Crystal & Space group & System & Method & Remark & Result \\
\hline
CuNiO2 & Pmna & Cu and Ni on each other's sites, charge: 0 & ML-r²SCAN+U & - & defect formation energy E_form of a closely spaced antisite pair 0.53 eV \\
CaGa2As2(11-20) (R-3m) contacted by CuAu3(110) (Pm-3m) & - & - & ML-r²SCAN+rVV10 with HSE06 band edges & this method failed a lab check & electron injection barrier 0.86 eV \\
orthorhombic MgZr2WO8 & Pmm2, no. 25 & - & ML-DFT-r2SCAN & - & shear modulus 71 GPa \\
monoclinic La8RuIn2 & C2/m, no. 12 & - & ML-DFT-r2SCAN & - & incompressibility 37.1 GPa \\
trigonal ordered Cs0.6K1.5Rb0.9Bi & P3m1, no. 156 & - & ML-DFT-HSE06 & - & predicted bandgap energy 0.54 eV \\
interface of lead titanate with La0.5Y0.5ScO3, strained to Ba0.5Sr0.5HfO3 (001) & - & - & an ML model of a dielectric-dependent hybrid+SOC & this method failed a lab check & valence band lineup (first layer measured from the second layer) 1.08 eV \\
orthorhombic Ni6PdSe9 & Pmm2, no. 25 & - & ML-DFT-r2SCAN & - & ρ(300 K) 47 μΩ cm \\
TiTe6PdRh & P-31m & - & ML-r²SCAN+rVV10 & - & predicted bandgap energy 0.00 eV \\
cubic Ba2AlRuO6 & Fm-3m, no. 225 & - & ML-DFT-HSE06 & - & predicted bandgap energy 2.01 eV \\
Ti3HfN2 & Cmcm & (111) surface & ML-DFT-r2SCAN & - & γ_surf 2.37 J/m^2 \\
monoclinic HgRuO3 (100) & P21/m, no. 11 & - & an ML model of the study of adsorption in HSE06 (starting from r²SCAN's structures) & - & HSE06 adsorption energy of OH 1.76 eV \\
Ta3Sn on GaN(10-10) & - & - & ML-r²SCAN with HSE06 band edges & this method failed a lab check & electron injection barrier 0.82 eV \\
HfMo2(110) (Fd-3m) covered by aluminum nitride (11-20) (P63mc) & - & - & ML-r²SCAN+rVV10 & this method failed a lab check & work of separation (WoS) 3.14 J/m^2 \\
copper-aluminum-tantalum-chromium metallic glass (57 at.% Cu, 28 at.% Al, 8 at.% Ta and 7 at.% Cr) & - & - & ML-DFT-r2SCAN & a learned potential made the glass & ΔEf -0.02 eV atom⁻¹ \\
triclinic C20H15N2OP & P-1, no. 2 & v_{N} & ML-r²SCAN+rVV10 with HSE06 band edges & further charges may be stable & charge-state transition level (0/-1) referenced to the VBM 3.24 eV \\
interface of In0.125Al0.3125Ga0.5625As with Al0.125Ga0.875As0.25P0.5Sb0.25, strained to GaAs (001) & - & - & ML-HSE06+SOC & this method failed a lab check & valence band lineup (first layer measured from the second layer) -0.18 eV \\
a-SiO2/(Na,V)Ox/a-HfO2 (Na:V = 50:50 in the interlayer) & - & - & ML-DFT-r2SCAN & a learned potential made the glass; this method failed a lab check; the HfO2 is largely crystalline & Vt shift -1.096 V \\
a-La-Al-Ti-Zr-O (cation ratio La:Al:Ti:Zr = 34:34:23:9) & - & - & ML-r²SCAN+rVV10 & a learned potential made the glass & density (d) 4.80 g/cm3 \\
AgBeGaSe3 & Cm & - & ML-r²SCAN and r²SCAN+rVV10 & - & electronic contribution to the dielectric constant 6.98 \\
rhombohedral SrY3Ga5Ni2Ir7 & R-3m, no. 166 & - & ML-DFT-r2SCAN & - & predicted bandgap energy 0.00 eV \\
monoclinic Zn11Fe2O14 & P2/m, no. 10 & - & ML-r²SCAN+U & - & heat of formation -1.62 eV atom⁻¹ \\
Cd in the Al matrix (T = 550 K) & - & - & ML-DFT-r2SCAN & - & segregation free energy at grain boundaries (ΔF_seg) -0.38 eV \\
a-Ta-Si-O (cation ratio Ta:Si = 55:45) & - & - & ML-DFT-r2SCAN & a learned potential made the glass & formation energy E_f -2.93 eV atom⁻¹ \\
monoclinic Li2Cu5Zn5 & C2/m, no. 12 & - & ML-DFT-r2SCAN & - & incompressibility 101 GPa \\